Rough figures, taken from calculations and perturbed at random.

Entry for the Al–Y complex (Al_Zr–Y_Hf) in HfZrO4 (Pc, no. 7, an ordered alloy): approximate HSE06 metastable transition level above valence band (-1/-2) = about 1.49 eV.
For the binding energy (positive if they attract) (between neutral defects) of the Ag–Cl complex (Ag_Cd–Cl_Te) in zinc blende CdTe (F-43m, no. 216), approximate HSE06 yields about 2.2 eV.
For Sb_Si at the a-Ti0.50Si0.50/Si contact (sample 8, plane 1, site 4, neighbours: 2 Ti, 2 Si), we find the approximate r2SCAN (VASP, relaxed, spin orbit: False) segregation energy from the bulk to be about -1.48 eV.
For the junction between BaTiO3 and BiGaO3, strained to BiGaO3 (001) (remark: this method failed a lab check: barrier for electrons), the approximate dielectric-dependent hybrid with spin–orbit coupling electron barrier from the first layer into the second is about 0.76 eV.
Checked the approximate r2SCAN solute-vacancy binding energy (positive if they attract) for V_Ti-mediated Pd_Ti diffusion in Ti (P63/mmc, no. 194, hcp) and got 0.14 eV.
The short answer is that the approximate HSE06 binding energy (positive if they attract) (between neutral defects) for C on O's site next to Ca on Ga's site in β-Ga2O3 (C2/m) is 1.85 eV.
For a substitutional tin impurity at the a-Ti0.50(Si,Ge)0.50-on-Si0.5Ge0.5 contact (sample 13, atomic plane 4, Si site 1, first shell of 2 Ge and 2 Si), the shift of the electron barrier expected from approximate HSE06 with spin–orbit coupling is about 0.01 eV.
In approximate r2SCAN, the binding energy (positive if they attract) (Al_B(0) + O_N(+1) → Al_B–O_N(+1)) associated with the Al–O complex (Al_B–O_N) in hexagonal BN is about 1.4 eV.
Checked the approximate HSE06 metastable transition level below conduction band (-3/-4) for the Si–Si complex (Si_Hf–Si_Hf) in hafnon (HfSiO4) (remark: some electrons of Si_Hf–Si_Hf(-4) may be the host's own; Si_Hf–Si_Hf(-4) may not be converged) and got 0.9 eV.
Turning to Cu interstitial migration in SiC (F-43m, no. 216, 3C, singly positive), the approximate HSE06 migration barrier (in all three dimensions) amounts to about 1.67 eV.
Next is Te(10-10) on VFeSb(100), where approximate r2SCAN+rVV10 with HSE06 band edges puts the valence offset (film less substrate) at 1.1 eV.
For the segregation energy (from the interior of Al0.25Ga0.75N) of Sb in place of N at the interface of Al0.25Ga0.75N on GaN(0001) (2.85×10¹⁴ per cm²), approximate HSE06 yields -0.42 eV.
For a system consisting of the Al–Hf complex (Al_Y–Hf_Y) in cubic Y2O3, the approximate r2SCAN transition level above valence band (+2/+1) is -0.02 eV.
The approximate HSE06 with spin–orbit coupling data give the hole barrier from the first layer into the second for Al0.5625Ga0.4375Sb/AlSb on InAs(001) as 0.16 eV.
Within the approximate HSE06 approximation, the metastable transition level above valence band (+1/0) for the P–H complex (P_Si–H_i) in zircon (ZrSiO4) takes the value about 2.86 eV.
Using approximate r2SCAN+rVV10, we find that the work of separation for P-6m2 MoP(10-11) on Pm-3m Ti3AlC(100) is about 3.81 J/m².
The lowest energy found relative to the nearest pair (charge 0, 3.61 Å apart) that approximate r2SCAN assigns to the C–S complex (C_N–S_N) in zinc blende BN is about 0.31 eV.
For Bi substituting for Ge or Si at the Si/Si0.75Ge0.25(001) interface (1.66×10¹⁴ per cm²) (remark: the alloy is an ordered stand-in), we find the approximate HSE06 segregation energy (from the interior of Si0.75Ge0.25) to be about -0.01 eV.
